Surrogate-model predictions

We ran estimated r2SCAN+rVV10 on Sr₂Ru₃O₁₀(101̄) [C2/m]/NbIr(110) [P4/mmm] and found that its work of separation W_sep is 4.65 J/m².
When I41md NbAs(001) on Pm-3m YbIn(111) is calculated with estimated r2SCAN+rVV10, the work of separation W_sep is 2.82 J/m².
When Pnma TiSi(001) on Cmcm YGe(001) is calculated with estimated r2SCAN+rVV10, the work of separation W_sep is 1.75 J/m².
We ran estimated r2SCAN+rVV10 on HoTe(100) [Fm3̄m]/Ag(111) [Fm3̄m] and found that its work of separation W_sep is 1.34 J/m².
We ran estimated r2SCAN+rVV10 on PtSi(100) [Pnma]/Ni₅Ge₃(100) [C2] and found that its work of separation W_sep is 3.69 J/m².
When P63/mmc K3Bi(0001) on P63/mmc InSe(0001) is calculated with estimated r2SCAN+rVV10, the work of separation W_sep is 0.33 J/m².
We ran estimated r2SCAN+rVV10 on ZrSiO₄(110) [I4₁/amd]/BaCl₂(100) [Pnma] and found that its work of separation W_sep is 0.9 J/m².
When PtSi(100) [Pnma]/HfO₂(111) [Fm3̄m] is calculated with estimated r2SCAN+rVV10 (remark: this method failed a lab check: work of separation), the work of separation W_sep is 1.75 J/m².
When ScAl₃(110) [Pm3̄m]/Ca₃SnO(100) [Pm3̄m] is calculated with estimated r2SCAN+rVV10 (remark: this method failed a lab check: work of separation), the work of separation W_sep is 1.11 J/m².
When WC(101̄0) [P6̄m2]/GaAs(110) [F4̄3m] is calculated with estimated r2SCAN+rVV10 (remark: this method failed a lab check: work of separation), the work of separation W_sep is 1.66 J/m².
We ran estimated r2SCAN+rVV10 on TaTe₄(100) [P4/mcc]/ScRh₃(111) [Pm3̄m] and found that its work of separation W_sep is 1.88 J/m².
We ran estimated r2SCAN+rVV10 on AlB₂(101̄1) [P6/mmm]/Ni₃Si(111) [Pm3̄m] and found that its work of separation W_sep is 3.62 J/m².
When Ta₂N(112̄1̄) [P3̄1m]/CrO₂(100) [P4₂/mnm] is calculated with estimated r2SCAN+rVV10, the work of separation W_sep is 3.49 J/m².
When Fd-3m YPt2(110) on I-42d CuInS2(110) is calculated with estimated r2SCAN+rVV10 (remark: this method failed a lab check: work of separation), the work of separation W_sep is 1.9 J/m².
We ran estimated r2SCAN+rVV10 on TiAl₃(001) [I4/mmm]/ZrH₂(101) [I4/mmm] and found that its work of separation W_sep is 2.77 J/m².
We ran estimated r2SCAN+rVV10 on Ni₂Ge(100) [Pnma]/SrWO₄(112) [I4₁/a] (remark: this method failed a lab check: work of separation) and found that its work of separation W_sep is 0.98 J/m².
We ran estimated r2SCAN+rVV10 on YNiSb(110) [F4̄3m]/PbSe(100) [Fm3̄m] and found that its work of separation W_sep is 1.26 J/m².
When Pt(100) [Fm3̄m]/ScRh₃(100) [Pm3̄m] is calculated with estimated r2SCAN+rVV10, the work of separation W_sep is 5.63 J/m².
When P63/mmc Be(0001) on Pm-3m YbIn(110) is calculated with estimated r2SCAN+rVV10, the work of separation W_sep is 2.25 J/m².
We ran estimated r2SCAN+rVV10 on ZrSi₂(001) [Cmcm]/TaN(112̄0) [P6̄2m] and found that its work of separation W_sep is 2.5 J/m².
We ran estimated r2SCAN+rVV10 on NdCd(110) [Pm3̄m]/SiO₂(101̄0) [P3₂21] (remark: this method failed a lab check: work of separation) and found that its work of separation W_sep is 2.82 J/m².
When Rh(111) [Fm3̄m]/AlF₃(0001) [R3̄c] is calculated with estimated r2SCAN+rVV10 (remark: this method failed a lab check: work of separation), the work of separation W_sep is 0.41 J/m².
When BaNbO₃(111) [Pm3̄m]/SrPd₂(111) [Fd3̄m] is calculated with estimated r2SCAN+rVV10, the work of separation W_sep is 3.17 J/m².
We ran estimated r2SCAN+rVV10 on YNiBi(110) [F4̄3m]/Li₂AgSb(110) [F4̄3m] and found that its work of separation W_sep is 1.91 J/m².